Estimated by a model fitted to DFT

1. m-hafnium oxide, Sr-for-Hf substitution complexed with a Fe-for-Hf substitution: ML-HSE06 E$_{bind}$ for (Fe$_{Hf}$-Sr$_{Hf}$) (q = -1) formed from Fe$_{Hf}$ (q = -1) + Sr$_{Hf}$ (q = 0) (positive = bound) 1.07 eV
2. 4H-silicon carbide, Se-for-Si substitution complexed with a Be-for-Si substitution: ML-estimated HSE06 E$_{bind}$ for (Be$_{Si}$-Se$_{Si}$) (q = +1) formed from Be$_{Si}$ (q = -1) + Se$_{Si}$ (q = +2) (positive = bound) 1.17 eV